# Predictions of a model fitted to DFT for materials that may not exist (not simulated directly)

We ran ML-r2SCAN meta-GGA on La₂PtZn in Fm-3m and found that its interband ε2 (2 eV) is 15.7.

We ran ML-r2SCAN meta-GGA on Sc₂Ga₂In₃Al in Cm and found that its interband ε2 (2 eV) is 29.9.